{"compound": "AlSc4N4", "space_group": "I4/m", "method": "ML-DFT (r2SCAN)", "predicted E_gap [eV]": 0.00}
{"compound": "Ga2CdGeAs4", "space_group": "I4mm", "method": "ML-r²SCAN+rVV10, quasi-harmonic to first order", "r²SCAN orientation-averaged coefficient of linear thermal expansion at 300 K [ppm/K]": 6.5}
{"compound": "Y12HfSiIr11Ru3", "space_group": "P4/mbm", "method": "ML-DFT (r2SCAN)", "ρ(300 K) [micro-ohm cm]": 12.0}
{"compound": "Ba2OS", "space_group": "Cm", "system": "temperature: 300 K", "method": "ML-DFT (r2SCAN)", "isotopically pure κ_ph [W m-1 K-1]": 2.09}
{"compound": "InGaAs (In fraction 0.5625)/SiGe (Ge fraction 0.96875) heterostructure on In0.4375Al0.5625P(001)", "method": "ML-HSE06 + SOC", "remark": "this method failed a lab check", "band offset CBM(Si0.03125Ge0.96875) − CBM(In0.5625Ga0.4375As) [eV]": 0.37}
{"compound": "SiSb2Se5", "space_group": "P-1", "method": "ML-r²SCAN+rVV10", "ΔE_f [eV per atom]": -0.34}
{"compound": "Co6YbGe6", "space_group": "Immm", "method": "ML-DFT (r2SCAN)", "incompressibility [GPa]": 158}
{"compound": "AlBe5HgCuTe8", "space_group": "P-42m", "system": "H interstitial", "method": "an ML model of the study of a defect (r²SCAN, against HSE06's band edges)", "remark": "further charges may be stable", "E_form (mid-gap Fermi level, growth conditions favoring the defect) [eV]": 1.51}
{"compound": "SnMg2GeAs4", "space_group": "I-4", "system": "vacant Sn site, in the growth limit that most favours this defect", "method": "ML-r²SCAN with HSE06 band edges", "remark": "further charges may be stable", "formation energy (E_F = E_g/2) [eV]": 2.22}
{"compound": "(12-30)-oriented Sc7Si12 surface", "space_group": "P6/m", "method": "ML-RPBE", "DFT-RPBE adsorption energy E_ads of O [eV]": -1.90}
{"compound": "(0001)-oriented Co3Cr3Ge4 surface", "space_group": "P-3m1", "method": "ML-DFT (r2SCAN)", "surface energy γ [J/m²]": 1.27}
{"compound": "(10-11)-oriented Rb6Sb7Te14 surface", "space_group": "P-3m1", "method": "ML-r²SCAN+rVV10", "vacuum work function [eV]": 4.29}